Machine-learning estimates, not calculations

surrogate r²SCAN+rVV10 gives Fm-3m Li2Te(110) on Fm-3m CdF2(110) a work of separation of 1.15 J/m².
surrogate r²SCAN+rVV10 predicts that an Im-3m tungsten(100)/P6/mmm yttrium diboride (10-11) stack has a work of separation of 4.08 J/m².
surrogate r²SCAN+rVV10 predicts that F-43m AlSb(110) on P42/mnm TiO2(110) has a work of separation of 0.57 J/m².
surrogate r²SCAN+rVV10 gives a Fm-3m rhodium(111)/Pm-3m LaPd3(110) stack a work of separation of 3.49 J/m².